Surrogate-model predictions

{"formula": "SiC", "case": "Sn_C + V_C complex with charge 0, 4H", "xc": "ML-predicted HSE06", "migration barrier [eV]": 6.3}